Predictions of a model fitted to DFT for materials that may not exist (not calculations):

[ML-r2SCAN meta-GGA] SeO [Fmm2]: mean linear thermal expansion at 300 K = 23.6 ppm/K
[ML-HSE06 hybrid DFT] hexagonal H13LiMg4Ru2 [No. 194]: electronic permittivity = 4.17